Estimates, from a fitted model

The ML-estimated Young's modulus of Ni0.2Cu0.8 takes the value 157 GPa.
It is known that HoMn₆Ir₃.₂₂Ge₂.₇₈ has an ML-estimated Young's modulus of 170 GPa.
The ML-estimated Young's modulus exhibited by La₀.₃₅Ho₂.₆₅NbO₇ is 194 GPa.
Input parameters for Hf7Nb3C7N3: ML-estimated Young modulus = 470 GPa